Estimates for ideal, clean interfaces

hafnium nitride (100) deposited on lutetium niobate (110) by surrogate r2SCAN+rVV10 (remark: this method failed a lab check: work of separation) -> ideal work of separation (W_sep) 1.51 J/m2
scandium antimonide (100) deposited on neodymium monoselenide (100) by surrogate r2SCAN+rVV10 -> ideal work of separation (W_sep) 1.44 J/m2
P63/mmc Ti2AlN(0001) on R-3m Sb(0001) by surrogate r2SCAN+rVV10 -> ideal work of separation (W_sep) 2.13 J/m2
P63/mmc TiSe(10-10) on P4/nmm BaHI(001) by surrogate r2SCAN+rVV10 (remark: this method failed a lab check: work of separation) -> ideal work of separation (W_sep) 0.19 J/m2
La(001) on Ti-ended Ti2GaC(0001) (211 MAX structure) by surrogate r2SCAN+rVV10 (remark: this method has passed no lab check, and failed one on pairs that react) -> separation work 2.58 J/m2
scandium vanadate (100) deposited on hexagonal cadmium sulfide (10-10) by surrogate r2SCAN+rVV10 -> ideal work of separation (W_sep) 0.35 J/m2
P4/mmm TiAl(110) on Pm-3m LuPd(110) by surrogate r2SCAN+rVV10 -> ideal work of separation (W_sep) 2.45 J/m2
neodymium antimonide (100) deposited on barium chloride (100) by surrogate r2SCAN+rVV10 (remark: this method failed a lab check: work of separation) -> ideal work of separation (W_sep) 0.64 J/m2
gold(111) deposited on LaMg3(100) by surrogate r2SCAN+rVV10 -> ideal work of separation (W_sep) 2.83 J/m2
LaZn(110) deposited on NbIr(100) by surrogate r2SCAN+rVV10 -> ideal work of separation (W_sep) 3.71 J/m2
aluminum(110) deposited on cadmium fluoride (111) by surrogate r2SCAN+rVV10 (remark: this method failed a lab check: work of separation) -> ideal work of separation (W_sep) 1.15 J/m2
antimony(0001)/silica(001) (α-cristobalite structure) interface by surrogate r2SCAN+rVV10 (remark: this method failed a lab check: a work of adhesion's change between two substrates) -> separation work 0.81 J/m2
trinickel phosphide (100) deposited on SrGa4(112) by surrogate r2SCAN+rVV10 -> ideal work of separation (W_sep) 2.4 J/m2
zinc(10-10) deposited on lead metaantimonate (11-20) by surrogate r2SCAN+rVV10 (remark: this method failed a lab check: work of separation) -> ideal work of separation (W_sep) 1.42 J/m2
zirconium monogermanide (001) deposited on MgAl2C2(0001) by surrogate r2SCAN+rVV10 (remark: this method failed a lab check: work of separation) -> ideal work of separation (W_sep) 1.4 J/m2
tantalum ditelluride (20-1) deposited on dicalcium silicide (001) by surrogate r2SCAN+rVV10 (remark: this method failed a lab check: work of separation) -> ideal work of separation (W_sep) 1.02 J/m2